Neural-network predictions for possibly hypothetical materials.

Calculations on the (10-11) surface of YBePO [R-3m] (from the bulk band edges) with ML-r2SCAN meta-GGA yield an ionization potential of 4.00 eV.